amorphous La45Al41Si14 oxide; ML-r2SCAN (remark: a learned potential made the glass); predicted band gap E_g including band-tail states: 4.2 eV
BrCl4Cs4Hf2I7 (space group I4/mmm, no. 139); ML-r2SCAN+rVV10; formation energy: -1.8 eV atom⁻¹
amorphous Nb69Ga21In10 oxide; ML-r2SCAN (remark: a learned potential made the glass); static dielectric constant: 19
AgAl4Fe4Sn7 (space group P-42m, no. 111), (1 0 1) facet; ML-RPBE; RPBE-calculated hydrogen adsorption energy ΔE_H*: -0.2 eV
ML GeS on an AuIn2(111) electrode; ML-r2SCAN+rVV10 with HSE06 band edges (remark: this method failed a lab check); φ_Bn: 0.9 eV
B2Ca3S6 (space group C2/c, no. 15); ML-HSE06; ε_inf: 4.5
Ca4In6RhZn (space group P6_3/mmc, no. 194); ML-r2SCAN; bulk resistivity at room temperature: 34 μΩ cm
HfS5SeZr (space group P-1, no. 2); ML-r2SCAN+rVV10; shear modulus G: 21 GPa
melt-quenched amorphous Te-Si-Sb-S (27 at.% Si, 11 at.% Sb and 8 at.% S, balance Te); ML-r2SCAN+D3 (remark: a learned potential made the glass); energy of formation: 0.0 eV atom⁻¹
OScSr3 (space group Pm-3m, no. 221); ML-r2SCAN+rVV10; predicted energy band gap: 0.0 eV
amorphous SiO2/HfO2 with a dipole layer of Bi oxide (3.6×10¹⁴ cations/cm²); ML-r2SCAN (remark: a learned potential made the glass; this method failed a lab check; the HfO2 is largely crystalline); change in threshold voltage: -0.72 V
Be5S4Se (space group I-4, no. 82); ML-r2SCANh; static dielectric constant ε_0: 7
B9Co26Hf8 (space group P4/mbm, no. 127); ML-r2SCAN; orientation-averaged linear expansion coefficient α(300 K): 8 ×10⁻⁶ K⁻¹
melt-quenched amorphous HfLaYON (35.2 at.% Hf, 2 at.% La, 2 at.% Y, 30.5 at.% O and 30.5 at.% N); ML-r2SCAN (remark: a learned potential made the glass); static dielectric constant: 25
Hf6In5Zn (space group Cmmm, no. 65); ML-r2SCAN; intraband plasma frequency: 4.3 eV
melt-quenched amorphous silicon aluminum lanthanum oxide (Al/(Si+Al+La) = 0.19, La/(Si+Al+La) = 0.11); ML-r2SCAN (remark: a learned potential made the glass); predicted band gap E_g including band-tail states: 4.4 eV
melt-quenched amorphous Se-Sb-Te-S (23 at.% Sb, 12 at.% Te and 12 at.% S, balance Se); ML-r2SCAN (remark: a learned potential made the glass); static dielectric constant: 23
Mo2Ni6O17Ta2 (space group R32, no. 155); ML-r2SCAN+U (remark: without LO-TO splitting); highest phonon wavenumber at q = 0 (without LO–TO splitting): 942 cm-1
melt-quenched amorphous TaAlCaON (17.9 at.% Ta, 15.7 at.% Al, 10 at.% Ca, 13 at.% O and 43.5 at.% N); ML-r2SCAN with HSE06's shift (remark: a learned potential made the glass; this method failed a lab check); predicted Tauc band gap: 3.3 eV
Be2CuMn (space group I4/mmm, no. 139), (1 1 6) facet; ML-r2SCAN; workfunction: 4.5 eV
amorphous Mg42B35C23 oxide; ML-r2SCAN+rVV10 (remark: a learned potential made the glass); density (d): 2.7 g cm⁻³
Mg5Pd2Zn (space group Pbam, no. 55), (2 1 1) facet; ML-r2SCAN; workfunction: 3.9 eV
ZnTe (space group P63mc), Co on Zn's site, in the growth that favours it most; ML-r2SCAN+rVV10 with HSE06 band edges (remark: further charges may be stable); defect formation energy E^f for a mid-gap Fermi level: 0.3 eV
LiNa3O5Ru (space group P-1, no. 2), (0 1 -1) facet; ML-r2SCAN; E_vac − E_VBM: 3.9 eV
F11Ni2 (space group I-43m, no. 217); ML-r2SCAN; bulk modulus B_0: 19 GPa
film of cubic CuI(110) on Sr4P2O(001); ML-r2SCAN+rVV10 with HSE06 band edges; barrier height for holes going from the film to the substrate: -0.2 eV
KNdS2 (space group R-3m, no. 166); ML-r2SCAN+rVV10; conduction-band effective mass: 0.6 m_0
Au(111) coating on Ti-ended CaTiO3(010); ML-r2SCAN+rVV10 with HSE06 band edges; φ_Bn: 1.0 eV
amorphous SiO2/HfO2 gate stack with 50% Li–50% Sc oxide dipole layer; ML-r2SCAN (remark: a learned potential made the glass; this method failed a lab check; the HfO2 is largely crystalline); change in threshold voltage: -0.59 V
Ag7Ga8LiO16 (space group C2/m, no. 12); ML-HSE06; predicted energy band gap: 2.2 eV
amorphous Ge59Se26Te15; ML-r2SCAN (remark: a learned potential made the glass); static dielectric constant: 25
InSc3Se2 (space group Immm, no. 71); ML-r2SCAN+rVV10; intraband plasma frequency: 2.9 eV